ML-r2SCAN+rVV10 predicts that Ca2La4Bi3N2 (calcium lanthanum bismuth nitride) (space group I4/mcm, No. 140) has a ħω_p of 1.70 eV. ML-r2SCAN+rVV10 predicts that amorphous Ge26Sb13Se61 (remark: a learned potential made the glass) has a formation energy per atom of -0.19 eV/atom.